{"formula": "Ca9H8NaN5O3S2", "sg": "P-1, no. 2", "xc": "ML-r2SCAN+rVV10", "VB1–VB2 splitting [eV]": 0.004}